Approximate values: calculated results with some random noise added.

This section concerns interstitial H at the Ge/Si(001) interface (incorporated dose: 1.69x10^14 at/cm2), whose ΔE (interstitial in Ge bulk minus main interface site) in approximate HSE06 is about 0.23 eV.
As for HfS2 on WS2, the electron barrier from WS2 into HfS2 with approximate r2SCAN+rVV10 with HSE06 band edges comes out at -0.50 eV.
Approximate r2SCAN predicts the upper bound on the 3D migration barrier for S migration by the interstitial mechanism in ZrSiO4 (I41/amd, zircon-type, charge +2) to be 1.8 eV.
The approximate r2SCAN value of the E_seg,min for Re in Au at 400 K is about -0.12 eV.
Based on approximate HSE06, the ΔE_seg (bulk Si → interface) for Al in place of Ge or Si at the interface of Ge on Si(001) (1.69×10¹⁴ per cm²) is estimated at -0.6 eV.
Checked the approximate r2SCAN+rVV10 with HSE06 band edges hole barrier from CaF2 into CeO2 for a film of fluorite CaF2 (111) on cubic CeO2 (111) and got about -2.64 eV.
